Surrogate-model predictions

surrogate r2SCAN gives vacancy-mediated Sr_Si (V_Si partner) carrying total charge -2 in 4H-SiC a migration barrier of 3.84 eV.